Approximate values from a learned model for known or invented materials (not calculations):

R-3m Bi3Se4(0001) on P-3m1 MgBr2(0001), fit 2 / ML-r2SCAN+rVV10 (remark: this method failed a lab check) / work per unit area to separate the interface into two free surfaces: 0.16 J/m²
Eu2YCu9As6 (I-4m2) / ML-r2SCAN meta-GGA / shear modulus: 39.0 GPa
orthorhombic Zr$_{2}$VC$_{3}$ (Immm) / ML-DFT (PBEsol) / predicted energy band gap: 0.00 eV
orthorhombic Ca$_{2}$Zn$_{2}$InCu$_{3}$Pd$_{2}$ (Pnc2) / ML-r2SCAN meta-GGA / incompressibility: 80 GPa
Pd3InAs3 (P21/m) / ML-r2SCAN+rVV10 / incompressibility: 109 GPa
monoclinic La$_{2}$YInO$_{6}$(010) (P2$_{1}$/c) / ML-r2SCAN meta-GGA / ionization potential (IP): 5.66 eV
orthorhombic magnesium metagermanate (MgGeO$_{3}$) (Cmcm), (011)-oriented surface, from the bulk band edges / ML-r2SCAN meta-GGA / ionization potential (IP): 8.55 eV
Ba6Na23Cd6Ag3 (Pmmn) / ML-r2SCAN meta-GGA / plasma frequency ω$_{p}$: 2.26 eV
In2GaP3 (I-4m2), (116) surface / ML-r2SCAN meta-GGA / ionization potential (IP): 5.45 eV
Cd2FeBi4TeS8 (P3m1) / ML-r2SCAN+rVV10 / shear modulus: 18.5 GPa
orthorhombic PdGe$_{2}$O$_{6}$(010) (Cmmm) / ML-r2SCAN meta-GGA / surface energy: 1.11 J/m²
Ag(100)/monolayer ZrS$_{2}$ junction / ML-r2SCAN+rVV10 with HSE06 band edges (remark: this method failed a lab check) / Φ$_{Bn}$: 0.31 eV